# Output of a DFT surrogate for materials that may not exist

According to ML-rev-vdW-DF2, the (010) surface of NbRuS4 [Pc] has a surface energy γ of 0.44 J/m^2.